Predictions of a model fitted to DFT for materials that may not exist

Formula & Symmetry & System & Functional & Remark & Result \\
\hline
C13H11BF2N2O & P-1, triclinic & - & ML-HSE06 & - & predicted energy gap 2.8 eV \\
Cs2Rb3Y5Br8F12 & Pmmn & - & ML-HSE06 & - & predicted energy gap 5.7 eV \\
amorphous W40Ga42Te18 & - & - & ML-r2SCAN & a learned potential made the glass & DC dielectric constant 19 \\
La5BiAs4 & R-3m, rhombohedral & - & ML-r2SCAN+rVV10 & - & plasma frequency ωp 1.0 eV \\
Cu(100) contact to SnS2 monolayer & - & - & ML-r2SCAN+rVV10 & - & unrelaxed separation energy per unit area 3.9 J m-2 \\
Hf2Zr10TiSn6Ge4(01-12) slab & P3m1, trigonal & - & ML-PBEsol & - & surface energy per unit area 1.7 J m-2 \\
Co2(SO4)3 & R-3c, rhombohedral & vacancy-mediated O self-diffusion, ion charge: -2, path: the easiest & ML-HSE06 on a learned potential's paths & - & migration barrier 0.9 eV \\
AgAlTe2 & I-42d & F on Te's site & ML-r2SCAN+rVV10 with HSE06 band edges & further charges may be stable & charge-state transition level (0/+) referenced to the VBM 1.1 eV \\
PtZn2GaS4 & I-42m & Ga vacancy & ML-HSE06 & further charges may be stable & charge-state transition level (−/0) referenced to the VBM 0.5 eV \\
Cu host with H solute at T = 650 K & - & - & ML-r2SCAN & - & segregation free energy at grain boundaries (ΔF_seg) -0.2 eV \\
Cu2ZrO4(10-17) slab & R-3m, rhombohedral & - & ML-r2SCAN & - & surface energy per unit area 0.6 J m-2 \\
ZrCr2/β-Ga2O3(100) & - & - & ML-r2SCAN with HSE06 band edges & this method failed a lab check & n-type Schottky barrier 0.2 eV \\
Ag(111) on NbN(001) (rock salt structure) & - & - & ML-r2SCAN+rVV10 & this method failed a lab check & separation work 1.6 J m-2 \\
Mg3Mo7O24 & Pc, monoclinic & - & ML-HSE06 & - & predicted energy gap 4.0 eV \\
HoNb2C3 & Immm, orthorhombic & - & ML-r2SCAN & - & intrinsic resistivity at 300 K 42 micro-ohm cm \\
AlFe on a-SiO2 & - & - & ML-r2SCAN & a learned potential made the glass; this method failed a lab check & effective work function 3.9 eV \\
CdP4 & P21/c, monoclinic & Te on the P site, at the defect's most favorable μ limit & ML-r2SCAN with HSE06 band edges & further charges may be stable & defect formation energy at mid-gap 1.4 eV \\
ZrPdSn(100) slab & Pnma, orthorhombic & - & ML-r2SCAN & - & work function φ 3.0 eV \\
K4AlSn9 & I4mm, tetragonal & - & ML-r2SCAN+rVV10 & - & predicted energy gap 0.2 eV \\
MgGa2O4(001)–Os(0001) interface & - & - & ML-r2SCAN+rVV10 with HSE06 band edges & - & n-type Schottky barrier 1.8 eV \\
face-centered cubic Rh & - & dilute Pd solute & ML-r2SCAN & - & impurity solution energy relative to its pure element 0.3 eV \\
Ca3MnFe2O9 & P-3m1, trigonal & - & ML-HSE06 & - & predicted energy gap 0.0 eV \\
In0.75Ga0.25As0.625P0.375/ZnSeTe (Te fraction 0.5625) (substrate: InP(001)) & - & - & ML-HSE06 + spin-orbit coupling & this method failed a lab check & CBM of ZnSe0.4375Te0.5625 relative to In0.75Ga0.25As0.625P0.375 0.9 eV \\
ZrRu6Be5 & C2/m, monoclinic & - & ML-r2SCAN & - & predicted energy gap 0.0 eV \\
MgSbS(301) slab & Pnma, orthorhombic & - & ML-r2SCAN & - & work function φ 4.4 eV \\
AlAsSb (Sb fraction 0.625)/InAlAs (In fraction 0.9375) (substrate: InP(001)) & - & - & ML-HSE06 + spin-orbit coupling & this method failed a lab check & CBM of In0.9375Al0.0625As relative to AlAs0.375Sb0.625 -1.0 eV \\
β-Al0.5In0.5GaO3/β-Ga2O3 (substrate: β-Al0.25Ga1.75O3(001)) & - & - & an ML model of a dielectric-dependent hybrid + spin-orbit coupling & this method failed a lab check & CBM of β-Ga2O3 relative to β-Al0.5In0.5GaO3 0.1 eV \\
β-AlIn0.5Ga0.5O3/β-Al0.5Ga1.5O3 on β-Al0.75In0.25GaO3(001) & - & - & an ML model of a dielectric-dependent hybrid + spin-orbit coupling & this method failed a lab check & VBM of β-AlIn0.5Ga0.5O3 relative to β-Al0.5Ga1.5O3 0.0 eV \\
Fr2U3S8 & C2/m, monoclinic & - & ML-HSE06 & - & predicted energy gap 0.7 eV \\
SrCa2O3 & P-3m1, trigonal & B on the O site & ML-HSE06 & further charges may be stable & charge-state transition level (0/+) referenced to the VBM 2.5 eV \\
TlZnBO3 & P-1 & - & ML-HSE06 & - & high-frequency dielectric constant 3.5 \\
CaZrO3/Sr0.5Pb0.5Hf0.75Ge0.25O3 (substrate: SrTiO3(001)) & - & - & an ML model of a dielectric-dependent hybrid + spin-orbit coupling & this method failed a lab check & CBM of Sr0.5Pb0.5Hf0.75Ge0.25O3 relative to CaZrO3 -0.9 eV \\